ZnHgBr₄ (No. 115); ML-r2SCAN+rVV10; conduction-band effective mass: 0.33 m_e
Ge₂DyCl₇ (No. 14); ML-r2SCAN+rVV10; conduction-band effective mass: 1.83 m_e
Mo₃Pb₂O₈ (No. 160); ML-DFT (r2SCAN); conduction-band effective mass: 4.4 m_e
KGdSrO₂S (No. 63); ML-r2SCAN+rVV10; conduction-band effective mass: 0.67 m_e
SmAgSe2 (I41md); ML-r2SCAN+rVV10; conduction-band effective mass: 0.261 m_e
TiRb₂KB₃Se₈ (No. 2); ML-r2SCAN+rVV10; conduction-band effective mass: 3.7 m_e
SrSbAsO6 (P312); ML-DFT (r2SCAN); conduction-band effective mass: 0.45 m_e
Co₂Sr₁₂C₄N₇O₇ (No. 14); ML-DFT (r2SCAN); conduction-band effective mass: 4.5 m_e
Mn₃Sc₃Y₃O₁₃ (No. 160); ML-DFT (r2SCAN); conduction-band effective mass: 2.50 m_e
Cu₂SiAgHgF₉ (No. 160); ML-DFT (r2SCAN); conduction-band effective mass: 0.74 m_e
Na2Ca(GeO3)2 (R-3); ML-DFT (r2SCAN); conduction-band effective mass: 0.44 m_e
BeSrSiO₄ (No. 8); ML-DFT (r2SCAN); conduction-band effective mass: 0.51 m_e
SnSrCs₂Cl₆ (No. 225); ML-r2SCAN+rVV10; conduction-band effective mass: 0.69 m_e
MgPu₂K₂I₆Br₄ (No. 6); ML-r2SCAN+rVV10; conduction-band effective mass: 30 m_e
Na2CaTe2 (R-3m); ML-HSE06 with spin-orbit coupling where it matters, over all directions; conduction-band effective mass: 0.46 m_e
W₅Er₆SrO₂₄ (No. 143); ML-DFT (r2SCAN); conduction-band effective mass: 7.5 m_e